Fe15RuSi40 (P1, #1) by ML-r2SCAN → bulk modulus B 177 GPa
SiScAlLaOxNy glass (Si:Sc:Al:La = 46:25:25:4, O:N = 69:31) by ML-r2SCAN (remark: a learned potential made the glass) → formation energy -2.57 eV atom⁻¹
amorphous Co53Si33Mo14 by ML-r2SCAN (remark: a learned potential made the glass; the modulus is about 15% above a fully relaxed glass's) → Young's modulus (Y) 193 GPa
Ba6Sm2W3O18 (R-3m), (0001) surface by ML-r2SCAN → surface energy γ 0.62 J m-2
Ge0.08Sb0.45Se0.47 glass by ML-r2SCAN (remark: a learned potential made the glass) → zero-frequency dielectric constant 27.6
trigonal SiO2(10-10) on a SrCaGe(001) substrate by ML-r2SCAN+rVV10 (remark: this method failed a lab check) → work of separation (WoS) 2.61 J m-2
CsTlZnSiSe4 (I222), (010) surface by ML-r2SCAN → surface energy γ 0.14 J m-2
In0.28Ge0.35S0.37 glass by ML-r2SCAN (remark: a learned potential made the glass) → zero-frequency dielectric constant 25.8
film of Al3Ti on amorphous Al2O3 by ML-r2SCAN (remark: a learned potential made the glass) → ideal work of separation with unrelaxed surfaces 1.53 J m-2
Ca12IrPd2Rh (Amm2, #38) by ML-r2SCAN → bulk modulus B 29.9 GPa
amorphous Al47Si36Y17 oxynitride with 30% N by ML-r2SCAN (remark: a learned potential made the glass) → predicted band gap including tail states 3.45 eV
InAs0.75P0.25/Hg0.4375Zn0.125Mg0.4375S0.75Te0.25 heterojunction on a (001) GaSb substrate by ML-HSE06 + SOC (remark: this method failed a lab check) → barrier height for holes going from InAs0.75P0.25 to Hg0.4375Zn0.125Mg0.4375S0.75Te0.25 0.50 eV